formula  method  remark  electron barrier [eV]
TiNi3 on diamond(111)  ML-r2SCAN with HSE06 band edges  this method failed a lab check  4.32
CoSi2 on O-terminated diamond(001)  ML-r2SCAN with HSE06 band edges  this method failed a lab check  3.03
film of Zr2Ga on AlN(000-1)  ML-r2SCAN with HSE06 band edges  this method failed a lab check  1.67
film of HfCo2 on H-terminated diamond(110)  ML-r2SCAN with HSE06 band edges  this method failed a lab check  4.58
LuB2 on Si(111)  ML-r2SCAN with HSE06 band edges  this method failed a lab check  0.36
film of La2Ni3 on AlAs(110)  ML-r2SCAN with HSE06 band edges  this method failed a lab check  0.70
film of Zr2Pd on AlGaN2(10-10)  ML-r2SCAN with HSE06 band edges  this method failed a lab check  1.48
film of Cr3Ge on diamond(111)  ML-r2SCAN with HSE06 band edges  this method failed a lab check  3.90
film of Mo2N on In2AsP(001)  ML-r2SCAN with HSE06 band edges  this method failed a lab check  -0.06
YPd3 on Ge(111)  ML-r2SCAN with HSE06 band edges  this method failed a lab check  0.61
film of WB2 on GaAs(110)  ML-r2SCAN with HSE06 band edges  this method failed a lab check  0.41
film of Ti2Pd3 on F-terminated diamond(100)  ML-r2SCAN with HSE06 band edges  this method failed a lab check  0.66